Surrogate-model predictions

According to surrogate r2SCAN+rVV10, NbAs$_{2}$(10-1) covered by NbB(111) has a work of separation W$_{sep}$ of 2.4 J/m².
At the surrogate r2SCAN+rVV10 level, MgF$_{2}$(101) covered by ZrGe(010) (remark: this method failed a lab check: work of separation) shows a work of separation W$_{sep}$ of 0.7 J/m².
At the surrogate r2SCAN+rVV10 level, Co$_{2}$FeAl(111) covered by Co$_{2}$MnAl(111) shows a work of separation W$_{sep}$ of 6.4 J/m².
At the surrogate r2SCAN+rVV10 level, TiO$_{2}$(101) [I4$_{1}$/amd] covered by BaMoO$_{4}$(101) shows a work of separation W$_{sep}$ of 0.9 J/m².
According to surrogate r2SCAN+rVV10, Cs$_{2}$ZrCl$_{6}$(100) covered by Mo(100) (remark: this method failed a lab check: work of separation) has a work of separation W$_{sep}$ of 0.4 J/m².
According to surrogate r2SCAN+rVV10, Co$_{2}$Si(001) covered by TiSb$_{2}$(110) has a work of separation W$_{sep}$ of 2.7 J/m².
According to surrogate r2SCAN+rVV10, Ni(111) on N-ended Ta2N(0001) (ε-Fe2N structure) (remark: this method has passed no lab check, and failed one on pairs that react) has a work of separation W$_{sep}$ of 3.1 J/m².
According to surrogate r2SCAN+rVV10, F-43m InAs(110) on F-43m ScPdSb(110) has a work of separation W$_{sep}$ of 1.8 J/m².